# Output of a DFT surrogate for known or invented materials (not first-principles results)

Ca₂Rh₆As₃ (10-10) (space group P-62m) / an ML model of the study of adsorption in HSE06 (starting from r²SCAN's structures) / HSE06 ΔE_ads(O): -0.2 eV
NbZr₂ (114) (space group Immm) / ML-r2SCAN / E_ads(S) from r2SCAN: -3.9 eV